* SrCaTa$_4$MoO$_{15}$ (P3m1): ML-DFT-r2SCAN effective mass of holes 3.7 m_0
* C$_{12}$H$_{14}$Br$_2$O$_2$S$_2$ (P-1): ML-r2SCAN+rVV10 effective mass of holes 5.8 m_0
* RbTlGa2F8 (I-4): ML-DFT-r2SCAN effective mass of holes 6.1 m_0
* BiSb3Se4S16 (C2221): ML-r2SCAN+rVV10 effective mass of holes 2.13 m_0
* Cs$_2$KCo(CN)$_6$ (P2$_1$/c): ML-DFT-r2SCAN effective mass of holes 20.2 m_0
* MgSnAsP (I2$_1$2$_1$2$_1$): ML-DFT-r2SCAN effective mass of holes 0.51 m_0
* ordered Cd0.5Hg0.5Si1.5Ge0.5As3 (No. 82): ML-DFT-r2SCAN effective mass of holes 0.305 m_0
* AgBiOTe (P4/nmm): ML-DFT-r2SCAN effective mass of holes 0.40 m_0